At the ML-DFT-r2SCAN level, a (001)-oriented intermetallic Y2Ag7Al3 surface (space group P2/m, no. 10) shows a surface energy of 1.15 J/m².
At the ML-DFT-r2SCAN level, a (031) slab of HfFe6Ge6 (hafnium iron germanide) (space group Immm, no. 71) shows a surface energy of 1.51 J/m².
According to ML-DFT-r2SCAN, a (10-11) slab of MnLi2F6 (manganese lithium fluoride) (space group P321, no. 150) has a surface energy of 0.43 J/m².
At the ML-r²SCAN+rVV10 level, a (10-1) slab of Rb2CeYSe4 (rubidium cerium yttrium selenide) (space group P2/m, no. 10) shows a surface energy of 0.45 J/m².
At the ML-r²SCAN+rVV10 level, a (110) slab of Ti3Hg3S (titanium mercury sulfide) (space group Fd-3m, no. 227) shows a surface energy of 1.08 J/m².
According to ML-r²SCAN+rVV10, a (111)-oriented Ga7Ag20B2Pt5 surface (space group P2, no. 3) has a surface energy of 1.28 J/m².
According to ML-r²SCAN+rVV10, a (105)-oriented intermetallic Ce3Al11 surface (space group Immm, no. 71) has a surface energy of 1.27 J/m².
At the ML-DFT-r2SCAN level, a (21-30)-oriented Hf3Si21N32 surface (space group P-6, no. 174) shows a surface energy of 2.34 J/m².